Machine-learning estimates, not calculations

surrogate r2SCAN+rVV10 gives NbO(110) with a Pt(111) overlayer (remark: this method has passed no lab check, and failed one on pairs that react) a reversible work per unit area to separate the interface into two free surfaces of 3.92 J/m^2.